* CrMoN2 (P3m1): ML-r2SCAN, from the Fermi surface mean plasma frequency 2.53 eV
* Ge5Si11 (P-43m): ML-r²SCAN estimated band gap 0.73 eV
* LuPd3B(111) surface (Pm-3m): ML-r2SCAN+rVV10 surface energy 1.58 J/m²
* Sr2CoSbO6 (P21/c): ML-r2SCAN+U and HSE06 electronic permittivity 4.61
* melt-quenched amorphous ZnTeSe (atomic ratio Zn:Te:Se = 12:25:63): ML-r2SCAN with HSE06's shift (remark: a learned potential made the glass; this method failed a lab check) estimated Tauc gap 0.95 eV
* Si(001) covered by Ti5Sn3, with Mo segregated at the interface: ML-r²SCAN interface energy 0.19 J/m²
* Bi4TeS5 (Pmn21): ML-r²SCAN electronic permittivity by r2SCAN 14.0
* melt-quenched amorphous In27.7Sn10.2O62: ML-r²SCAN (remark: a learned potential made the glass) static dielectric constant 15.9
* LaRh2Be2(105) surface (I4/mmm): ML-GGA-PBEsol surface energy 1.57 J/m²
* Zr3Ca2O (C2/m): ML-r²SCAN phonon-limited resistivity at 300 K 104 μΩ cm
* ZrCo14Pt4 (P4/m): ML-r²SCAN shear modulus 79 GPa
* Sn2GaN (P63/mmc): ML-r²SCAN phonon-limited resistivity at 300 K 21.8 μΩ cm
* Sm2ReBN(011) surface (Pnma): ML-r²SCAN work function 2.47 eV
* Ti3Al(10-10)/CaO(100) interface, coincidence cell 2: ML-r2SCAN+rVV10 (remark: this method failed a lab check) work of separation 1.36 J/m²
* Po(IO3)4 (P-1), Bi_O defect: ML-r2SCAN+rVV10 with HSE06 band edges (remark: further charges may be stable) transition level above valence band (0/-1) 2.36 eV
* YScO3 (C2/c): ML-r2SCAN+U estimated band gap 4.83 eV
* Ta2Cr3CoO14 (P321): ML-r2SCAN+U estimated band gap 0.52 eV
* MgCd2Se3(110) surface (Cmc21), from the bulk band edges: ML-r2SCAN+rVV10 ionization energy 6.27 eV
* K3TlSnO2F4 (Aea2), neutral V_F defect, F-rich chemical potentials: ML-r2SCAN+rVV10 formation energy 5.37 eV
* AlN(10-10)/BaPdS2(110) interface, coincidence cell 2: ML-r2SCAN+rVV10 (remark: this method failed a lab check) work of separation 0.91 J/m²
* Ba2Nb5O9 (P4/mmm), O interstitial migration, path: the easiest: ML-r2SCAN on a learned potential's paths migration barrier 0.65 eV
* FeO(201) surface (P42/mmc): ML-r²SCAN surface energy 0.74 J/m²
* amorphous Sb19As7Ga70S4: ML-r2SCAN with HSE06's shift (remark: a learned potential made the glass; this method failed a lab check) estimated Tauc gap 0.54 eV
* LiBa4AuO6 (Cmcm): ML-r²SCAN electronic permittivity 4.38